K₂Na₄(O₂)₃ (space group Pbca) | ML-r2SCAN (remark: without LO-TO splitting) | ω_max(Γ): 870 cm^-1
stack with a mixed oxide of sodium (75%) and vanadium (25%) between amorphous SiO₂ and amorphous HfO₂ | ML-r2SCAN (remark: a learned potential made the glass; this method failed a lab check; the HfO2 is largely crystalline) | threshold voltage shift: -1.340 V
InHf₆N₄ (space group R3̄m) | ML-r2SCAN (remark: without LO-TO splitting) | ω_max(Γ): 562 cm^-1
SrCo₂W₉ (space group P6/mmm) | ML-r2SCAN | formation energy per atom: 0.22 eV/atom
V₂OF₈ (space group P2/c) | ML-r2SCAN+rVV10 | conduction-band effective mass: 18.6 m0
CuRuSe₄ (space group P2₁/c) | ML-r2SCAN | formation energy per atom: -0.29 eV/atom
Nb₆RhGa (space group Pm3̄), (321) surface plane | ML-r2SCAN | surface energy per unit area: 2.50 J/m2
stack with a mixed oxide of samarium (75%) and aluminum (25%) between amorphous SiO₂ and amorphous HfO₂ | ML-r2SCAN (remark: a learned potential made the glass; this method failed a lab check; the HfO2 is largely crystalline) | threshold voltage shift: -0.388 V
ScPd₃Sn (space group Cmcm) | ML-r2SCAN | formation energy per atom: -0.79 eV/atom
Ag8Sn (space group I4/mmm), (211) surface | ML-r2SCAN | workfunction: 4.31 eV
KLi₂SbS₄ (space group P2₁/m), carriers: both | ML-HSE06 with spin-orbit coupling where it matters | conduction-band effective mass: 0.80 m0
PrHg(111) [Pm3̄m]/SnNb₂O₆(100) [C2/c] interface | ML-r2SCAN+rVV10 (remark: this method failed a lab check) | work of separation (WoS): 2.19 J/m2
amorphous 64.9ZrO₂·18.2Ga₂O₃·16.9Nb₂O₅ | ML-r2SCAN (remark: a learned potential made the glass) | static relative permittivity εr: 20.1
Zr₂O₄(CO₂) (space group P1̄), interchange of one C atom and one O atom, charge: 0 | ML-r2SCAN | site-exchange energy for two neighboring atoms: 8.90 eV
AgNi₂SbO₄(TeO₃)₂ (space group P1̄), (110) surface plane | ML-r2SCAN | surface energy per unit area: 0.58 J/m2
V₄Mn₅Zn (space group P4/mmm) | ML-r2SCAN | bulk modulus: 94 GPa
Ba₂LaV₃O₁₁ (space group P1) | ML-HSE06 | electronic part of the relative permittivity (εel): 3.56
MgTa₂O₆ (space group Pbcn), (100) surface plane, from the bulk band edges | ML-r2SCAN | IP: 5.88 eV
Y₄Fe₂Sn₅ (space group C2/m) | ML-r2SCAN | formation energy per atom: -0.54 eV/atom
Tl2Bi2UTe4 (space group C2/m) | ML-r2SCAN+rVV10 | hole effective mass mh*: 2.06 m0
La₅FeCo₆Te₄Rh (space group P4mm) | ML-r2SCAN+rVV10 | predicted bandgap energy: 0.00 eV
amorphous 61B₂O₃·39Bi₂O₃ | ML-r2SCAN with HSE06's shift (remark: a learned potential made the glass; this method failed a lab check) | predicted Tauc band gap: 4.17 eV
Bi(0001)/NaCl(001) | ML-r2SCAN+rVV10 (remark: this method failed a lab check) | interfacial cleavage energy: 0.21 J/m2
AgPtHgO₂ (space group P1), (010) surface plane | ML-r2SCAN | surface energy per unit area: 0.65 J/m2